ML estimates:

SiO2/HfO2 (amorphous, dipole layer: Sr oxide)
functional: ML-r²SCAN
remark: a learned potential made the glass; this method failed a lab check; the HfO2 is largely crystalline
change in threshold voltage: -1.148 V

β-Al0.5In0.25Ga1.25O3/β-Ga1.25Al0.75O3 heterojunction, (001) orientation, at the in-plane lattice constant of β-Ga2O3
functional: an ML model of a dielectric-dependent hybrid+SOC
remark: this method failed a lab check
valence-band offset (β-Al0.5In0.25Ga1.25O3 minus β-Al0.75Ga1.25O3): 0.11 eV

VTiLaO6 (I4/mmm, #139)
functional: ML-r2SCAN+U
high-frequency dielectric constant: 5.02

MnLuB4 (Pbam, #55)
functional: ML-r²SCAN
heat of formation: -0.67 eV/atom